Note: every value here is a machine-learned estimate of the named method's result; none was calculated or measured. Some random noise has been added.

In the case of the Al_i defect in the interfacial region of Yb/Si(001) (remark: an idealized interface), the segregation energy (energy change on moving the dopant from inside the semiconductor to its most stable interface site) from ML-r2SCAN is about -2.5 eV.
For Ru substituting for Si as a nearest neighbour of interstitial vanadium in SiGe, ordered as zinc blende (the real alloy is random), the neutral-state binding energy expected from ML-HSE06 is 1.8 eV.
ML-HSE06 neutral binding energy (referenced to the two isolated neutral defects, positive if pairing is favoured) for the nearest-neighbour pair of the Ga-on-Al substitution and one Pt atom in an interstitial position in Al2O3 (R-3c): about 1.57 eV.
Within the ML-HSE06 approximation, the pairing energy (isolated neutral defects minus neutral pair, positive if bound) for the Li_i defect next to C on the Te sublattice in zinc-blende CdTe takes the value 1.9 eV.
For B occupying one Si site at the plane of contact between amorphous Sc0.8Y0.2O1.5 and Si(001) (remark: an idealized interface; a learned potential made the glass), the ML-r2SCAN dopant segregation energy is -0.8 eV.
The value we adopt for the ML-HSE06 defect-pair binding energy (all species neutral, positive for attraction) of a vacancy on the As sublattice directly beside one P atom in place of a host As atom in BAs (F-43m) is about 0.6 eV.
System: one vanadium atom in an interstitial position at the buried interface of Sn-covered Si(111) (remark: an idealized interface); functional: ML-r2SCAN; interface segregation energy (referenced to the dopant inside the semiconductor, negative if the best interface site attracts it): -1.31 eV.
In the case of a complex of the Ga monovacancy and Cu at a site normally held by Ga at nearest-neighbour separation in zinc-blende GaAs, the neutral-state binding energy from ML-HSE06 is 0.40 eV.
Within the ML-r2SCAN approximation, the bulk-to-interface transfer energy (dopant energy at the best interface site minus that in the semiconductor) for a substitutional N atom sitting between the Re (hcp) film and the SiGe(001) surface (remark: an idealized interface) takes the value about -2.56 eV.
The predicted binding energy (energy released when two neutral defects form a neutral pair) for a defect pair in Ge with a single Ti interstitial next to substitutional Pt on the Ge site, using ML-HSE06, is 1.96 eV.
Estimated binding energy (separated minus paired, all defects neutral) for Cu2O (Pn-3m) with one Zr atom in an interstitial position sitting right next to the H-on-O substitution (ML-HSE06): 1.1 eV.
The predicted relaxed film-substrate work of separation for the Au(001)/MgO(001) (rock salt structure) stack with C impurities at 8.8e14 cm⁻² between the layers (remark: not checked against measurements), using ML-r2SCAN, is 0.1 J/m2.
Entry for the nearest-neighbour configuration of an interstitial C atom and Te substituting for O in rutile TiO2 (remark: all defects neutral): ML-HSE06 binding energy = -0.6 eV.
